ML-HSE06 + SOC predicts that In0.25Ga0.75As/In0.125Al0.375Ga0.5As0.625Sb0.375 on InP(001) (remark: this method failed a lab check) has a VBO (first layer relative to the second layer) of -0.08 eV.

ML-HSE06 + SOC predicts that an In₀.₁₈₇₅Al₀.₇₅Ga₀.₀₆₂₅As/In₀.₃₇₅Al₀.₁₂₅Ga₀.₅As₀.₅₆₂₅P₀.₄₃₇₅ heterostructure, coherently strained to (110)-oriented GaAs (remark: this method failed a lab check) has a VBO (first layer relative to the second layer) of -0.15 eV.

ML-HSE06 + SOC gives a CdSe/In₀.₁₈₇₅Ga₀.₈₁₂₅As₀.₃₇₅Sb₀.₆₂₅ heterostructure, coherently strained to (001)-oriented GaSb (remark: this method failed a lab check) a VBO (first layer relative to the second layer) of -1.29 eV.

ML-HSE06 + SOC gives an In₀.₀₆₂₅Al₀.₉₃₇₅As₀.₆₈₇₅Sb₀.₃₁₂₅/InGaAs (In fraction 0.75) heterostructure, coherently strained to (001)-oriented InAs (remark: this method failed a lab check) a VBO (first layer relative to the second layer) of -0.05 eV.

ML-HSE06 + SOC gives a GaAsP (P fraction 0.0625)/AlP heterostructure, coherently strained to (110)-oriented Al₀.₉₃₇₅Ga₀.₀₆₂₅As (remark: this method failed a lab check) a VBO (first layer relative to the second layer) of 0.91 eV.

ML-HSE06 + SOC gives an In₀.₃₇₅Ga₀.₆₂₅P₀.₃₇₅Sb₀.₆₂₅/Hg₀.₂₅Cd₀.₁₈₇₅Mg₀.₅₆₂₅S₀.₇₅Te₀.₂₅ heterostructure, coherently strained to (001)-oriented GaSb (remark: this method failed a lab check) a VBO (first layer relative to the second layer) of 1.17 eV.

ML-HSE06 + SOC gives a ZnCdSe (Zn fraction 0.4375)/Al₀.₅₆₂₅Ga₀.₄₃₇₅As₀.₉₃₇₅Sb₀.₀₆₂₅ heterostructure, coherently strained to (001)-oriented In₀.₇₅Al₀.₂₅As (remark: this method failed a lab check) a VBO (first layer relative to the second layer) of -0.84 eV.

ML-HSE06 + SOC gives a SiGe (Ge fraction 0.1875)/SiGe (Ge fraction 0.28125) heterostructure, coherently strained to (110)-oriented ZnSe (remark: this method failed a lab check) a VBO (first layer relative to the second layer) of -0.05 eV.

ML-HSE06 + SOC predicts that a GaAsP (P fraction 0.75)/In₀.₁₈₇₅Al₀.₈₁₂₅As₀.₄₃₇₅P₀.₅₆₂₅ heterostructure, coherently strained to (001)-oriented Si (remark: this method failed a lab check) has a VBO (first layer relative to the second layer) of 0.25 eV.

ML-HSE06 + SOC gives ZnS0.625Se0.125Te0.25/Al0.5Ga0.5As on Ge(110) (remark: this method failed a lab check) a VBO (first layer relative to the second layer) of -0.51 eV.

ML-HSE06 + SOC gives a SiGe (Ge fraction 0.15625)/Ge heterostructure, coherently strained to (001)-oriented Ge (remark: this method failed a lab check) a VBO (first layer relative to the second layer) of -0.44 eV.

ML-HSE06 + SOC gives GaAs0.5Sb0.5/Al0.625Ga0.375As0.6875Sb0.3125 on InP(001) (remark: this method failed a lab check) a VBO (first layer relative to the second layer) of 0.36 eV.

ML-HSE06 + SOC predicts that ZnS0.0625Se0.875Te0.0625/AlAs on GaAs(001) (remark: this method failed a lab check) has a VBO (first layer relative to the second layer) of -0.32 eV.

ML-HSE06 + SOC predicts that a GaAsSb (Sb fraction 0.125)/InAlAs (In fraction 0.5625) heterostructure, coherently strained to (110)-oriented InP (remark: this method failed a lab check) has a VBO (first layer relative to the second layer) of 0.45 eV.

ML-HSE06 + SOC gives an In₀.₁₂₅Ga₀.₈₇₅As₀.₆₈₇₅Sb₀.₃₁₂₅/In₀.₉₃₇₅Ga₀.₀₆₂₅As₀.₅P₀.₅ heterostructure, coherently strained to (001)-oriented InP (remark: this method failed a lab check) a VBO (first layer relative to the second layer) of 0.45 eV.

ML-HSE06 + SOC predicts that an AlAsP (P fraction 0.875)/InAlAs (In fraction 0.25) heterostructure, coherently strained to (001)-oriented InAs₀.₅₆₂₅P₀.₄₃₇₅ (remark: this method failed a lab check) has a VBO (first layer relative to the second layer) of -0.19 eV.